Surrogate-model predictions for known or invented materials

crystal  functional  interface energy per unit area [J/m^2]
diamond(111)–Sc5Sn3 interface  ML-r²SCAN  2.72
Ga2AsSb(001)–ScNi interface  ML-r²SCAN  -0.45
aluminum nitride (0001)–trimolybdenum silicide interface  ML-r²SCAN  2.63
4H-SiC(000-1)–ScRe2 interface  ML-r²SCAN  0.99
HfB2 on Ga2AsP(001)  ML-r²SCAN  1.69
zinc selenide (001)–Fe3Sn interface  ML-r²SCAN  1.73
ScB2 on In2AsP(001)  ML-r²SCAN  0.75
α-Ga2O3(11-20)–tantalum interface  ML-r²SCAN  -3.19
Mo on 3C-SiC(110)  ML-r²SCAN  2.31
aluminum arsenide (001)–tantalum disilicide interface  ML-r²SCAN  1.81
c-BN(110)–niobium diboride interface  ML-r²SCAN  3.87
zinc oxide (000-1)–HfRh interface  ML-r²SCAN  -3.43
silicon(110)–TiNi2Ga interface, with segregated Ba  ML-r²SCAN  0.36
AlGaAs2(001)–CuAl interface  ML-r²SCAN  1.06
c-BN(001)–TaIr3 interface  ML-r²SCAN  4.55
AlGaN2(000-1)–trimolybdenum silicide interface  ML-r²SCAN  1.69
AlGaAs2(110)–Rh2Ge interface  ML-r²SCAN  0.59
gallium phosphide (001)–niobium-tin interface  ML-r²SCAN  0.29
H-terminated diamond(111)–MgEr interface  ML-r²SCAN  0.00
4H-SiC(000-1)–titanium interface  ML-r²SCAN  -1.45
cadmium selenide (000-1)–Rh3Te2 interface  ML-r²SCAN  0.47
AlGaAs2(001)–hafnium nitride interface  ML-r²SCAN  1.04
cadmium sulfide (0001)–tetraberyllium boride interface  ML-r²SCAN  0.31
SiGe(110)–Er5Si3 interface  ML-r²SCAN  0.26
gallium arsenide (001)–Ni2Ga3 interface  ML-r²SCAN  1.17
β-Ga2O3(100)–yttrium dodecaboride interface  ML-r²SCAN  -0.70
AuCu3 on InP(001)  ML-r²SCAN  0.78
4H-SiC(000-1)–YPt3 interface  ML-r²SCAN  0.89
gallium nitride (000-1)–ErZn12 interface  ML-r²SCAN  1.24
aluminum phosphide (110)–α-FeSi2 interface  ML-r²SCAN  1.78
TiAl3 on CdS(000-1)  ML-r²SCAN  0.26
silicon(110)–titanium aluminum carbide 312 interface, with segregated B  ML-r²SCAN  -1.01